Machine-learning estimates, not calculations

1. 4H-SiC (space group P6$_{3}$mc, No. 186), complex formed by a Si antisite on the C site and vanadium at an interstitial site: ML-HSE06 pair binding energy (($\mathrm{Si_{C}}$-$\mathrm{vanadium_{i}}$)$^{0}$ formed from $\mathrm{Si_{C}}^{0}$ + $\mathrm{vanadium_{i}}^{0}$, positive if bound) 0.64 eV
2. C (space group Fd$\bar{3}$m, No. 227), vacancy–Na defect pair ($\mathrm{Va_{C}}$–$\mathrm{Na_{i}}$): ML-predicted HSE06 pair binding energy (($\mathrm{Va_{C}}$-$\mathrm{Na_{i}}$)$^{1+}$ formed from $\mathrm{Va_{C}}^{0}$ + $\mathrm{Na_{i}}^{1+}$, positive if bound) 2.85 eV
3. monoclinic HfO$_{2}$ (space group P2$_{1}$/c, No. 14), Ba–Ni defect pair ($\mathrm{Ba_{Hf}}$–$\mathrm{Ni_{i}}$): surrogate HSE06 pair binding energy (neutral pair from neutral constituents, positive if bound) 3.92 eV
4. diamond-cubic Ge, B–F defect pair ($\mathrm{B_{Ge}}$–$\mathrm{F_{i}}$): ML-predicted HSE06 pair binding energy (neutral pair from neutral constituents, positive if bound) 0.96 eV
5. monoclinic ZrO$_{2}$, Na–Ti defect pair ($\mathrm{Na_{Zr}}$–$\mathrm{Ti_{Zr}}$): estimated HSE06 pair binding energy (($\mathrm{Na_{Zr}}$-$\mathrm{Ti_{Zr}}$)$^{3-}$ formed from $\mathrm{Na_{Zr}}^{3-}$ + $\mathrm{Ti_{Zr}}^{0}$, positive if bound) 0.44 eV
6. diamond cubic Si (space group Fd-3m), Al on Si's site next to Au on Si's site: estimated HSE06 pair binding energy (neutral pair from neutral constituents, positive if bound) 1.33 eV
7. zinc-blende GaAs (space group F$\bar{4}$3m, No. 216), Ga–Co defect pair ($\mathrm{Ga_{As}}$–$\mathrm{Co_{i}}$): estimated HSE06 pair binding energy (($\mathrm{Ga_{As}}$-$\mathrm{Co_{i}}$)$^{0}$ formed from $\mathrm{Ga_{As}}^{1-}$ + $\mathrm{Co_{i}}^{1+}$, positive if bound) 0.78 eV
8. wurtzite ZnO, Cl–Sc defect pair ($\mathrm{Cl_{O}}$–$\mathrm{Sc_{Zn}}$): ML-estimated HSE06 pair binding energy (Fermi energy at mid-gap, positive if bound) -0.75 eV